A fitted model's guesses for possibly hypothetical materials:

Ca6ZnIr2Rh6Au5 [Amm2] | ML-r²SCAN | plasma energy: 2.83 eV
P63/mmc BN(0001) on Fm-3m LuN(100) | ML-r2SCAN+rVV10 (remark: this method failed a lab check) | work of separation: 0.45 J m-2
MgNiRuO4 [Imm2] | ML-r2SCAN+U | bulk modulus B0: 171 GPa
Al3 Sr1 Zn1 [I4mm], neutral strontium monovacancy, Sr-rich | ML-r²SCAN | defect formation energy: 3.40 eV
body-centered tetragonal In, dilute limit of S doping | ML-r²SCAN | solution energy E_sol (elemental solute reference): 0.11 eV
Si0.82Ti0.11W0.07O2.07 glass | ML-r2SCAN+rVV10 (remark: a learned potential made the glass) | ΔEf: -2.93 eV atom⁻¹
Cd1 Li4 Na9 P5 [P6_3/mmc] | ML-HSE06+D3 | predicted electronic band gap: 1.46 eV
Ba3 Ca1 Np2 O9 [C2/m] | ML-r²SCAN | G-modulus: 50 GPa
monoclinic Cu2SnS3 (010)/M'-GdTaO4 (001) | ML-r2SCAN+rVV10 with HSE06 band edges (remark: 4f levels left out) | valence-band offset (Cu2SnS3 minus GdTaO4): 3.31 eV
tetragonal Co2B (211)/orthorhombic antiperovskite Sr3SiO (100) interface | ML-r2SCAN+rVV10 (remark: this method failed a lab check) | work of separation: 1.76 J m-2
Ca1 Ir5 Si2 [Immm] | ML-r²SCAN | plasma energy: 4.08 eV
Ag1 Ca8 Zn2(100) [C2/m] | ML-RPBE | DFT (RPBE) adsorption energy for S*: -3.14 eV
C10H15LiO2S [P-1] | ML-r2SCAN+rVV10 | electron effective mass: 5.9 m_0
orthorhombic SnS (100)/cubic BaO (100) interface | ML-r2SCAN+rVV10 (remark: this method failed a lab check) | work of separation: 0.60 J m-2
Ga3 P4 [C2], phosphorus diffusing interstitially, ion charge: 3, path: the easiest | ML-HSE06 on a learned potential's paths | diffusion energy barrier: 0.74 eV
H1 P1 Ti1 [Fm-3m] | ML-r2SCAN+rVV10 | heat of formation: -0.72 eV atom⁻¹
tetragonal CuInS2 (110)/tetragonal AgAlS2 (110) | ML-r2SCAN+rVV10 with HSE06 band edges | valence-band offset (CuInS2 minus AgAlS2): 0.92 eV
rhodium containing dissolved beryllium at 800 kelvin | ML-r²SCAN | free energy change per solute atom on segregation from the bulk to grain boundaries: -0.58 eV
TaAuGa [P-62m] | ML-GGA-PBEsol | electrical resistivity at 300 K: 90 μΩ-cm
1L PdSe2 in contact with NbC (100) | ML-r2SCAN+rVV10 | rigid work of separation: 1.24 J m-2
Ba2 Be1 In2 O6 [C2/m] | ML-HSE | predicted electronic band gap: 3.50 eV
As26Se11Te63 glass | ML-r2SCAN+rVV10 (remark: a learned potential made the glass) | density: 5.38 g cm⁻³
Cr1 Mn2 Ta2 Ti1 [C2/m] | ML-r²SCAN | predicted electronic band gap: 0.00 eV
La3 Li1 O1(111) [Pm-3m] | ML-r2SCAN+rVV10 | vacuum work function: 3.18 eV